Machine-learning estimates, not calculations

formula	theory	remark	result
tetragonal ZrO2 (100) covered by Nd2O3 (01-11)	surrogate r²SCAN+rVV10	-	separation work 1.7 J/m^2
CaCrO4 (110) covered by Ba4Ta2O9 (0001)	surrogate r²SCAN+rVV10	-	separation work 0.7 J/m^2
Fd-3m ZrMo2(110) on Ia-3 Dy2O3(110)	surrogate r²SCAN+rVV10	this method failed a lab check: work of separation	separation work 2.3 J/m^2
Li2Te (111) covered by CoSn2 (110)	surrogate r²SCAN+rVV10	this method failed a lab check: work of separation	separation work 0.5 J/m^2
PdGe (111) covered by NbC (100)	surrogate r²SCAN+rVV10	-	separation work 1.7 J/m^2
Rb2O (110) covered by LaPt2 (110)	surrogate r²SCAN+rVV10	this method failed a lab check: work of separation	separation work 1.5 J/m^2
Ag (100) covered by Cr2AlC (0001)	surrogate r²SCAN+rVV10	-	separation work 3 J/m^2
Pm-3m Cu3Au(100) on R3m MoS2(0001)	surrogate r²SCAN+rVV10	this method failed a lab check: work of separation	separation work 1.4 J/m^2
AuSn (0001) covered by Ni3B (010)	surrogate r²SCAN+rVV10	-	separation work 3.5 J/m^2
Ti3AlN (100) covered by Hf5Ge3 (10-10)	surrogate r²SCAN+rVV10	-	separation work 3.4 J/m^2
WC (10-10) covered by ThP (100)	surrogate r²SCAN+rVV10	-	separation work 2.6 J/m^2
Ca3VN3 (100) covered by LaNi2 (100)	surrogate r²SCAN+rVV10	this method failed a lab check: work of separation	separation work 1.5 J/m^2
Pm-3m YZn(100) on P63/mmc NbSe2(0001)	surrogate r²SCAN+rVV10	-	separation work 2.9 J/m^2
P4/mbm Mo3B2(100) on Pnma PrScO3(001)	surrogate r²SCAN+rVV10	this method failed a lab check: work of separation	separation work 2.4 J/m^2
P-3m1 Ti2O(10-10) on R-3m TlBiTe2(10-14)	surrogate r²SCAN+rVV10	this method failed a lab check: work of separation	separation work 2.6 J/m^2
interface between Os (0001) and Ca-terminated CaZrO3 (010) (orthorhombic perovskite structure)	surrogate r²SCAN+rVV10	this method failed a lab check: a work of adhesion's change between two substrates	ideal work of separation (W_sep) 1.3 J/m^2
BaS3 (100) covered by Pb (110)	surrogate r²SCAN+rVV10	this method failed a lab check: work of separation	separation work 0.5 J/m^2
Sc2Si2O7 (010) covered by SrTl (100)	surrogate r²SCAN+rVV10	this method failed a lab check: work of separation	separation work 1.2 J/m^2
Cu3Au (111) covered by Ag (111)	surrogate r²SCAN+rVV10	-	separation work 2.4 J/m^2
YOF (0001) covered by Cu2SnTe3 (101)	surrogate r²SCAN+rVV10	this method failed a lab check: work of separation	separation work 0.3 J/m^2
AlSb (110) covered by ThSe2 (100)	surrogate r²SCAN+rVV10	-	separation work 0.5 J/m^2
P63/mmc Pr(0001) on Pnma IrSi(101)	surrogate r²SCAN+rVV10	-	separation work 3.3 J/m^2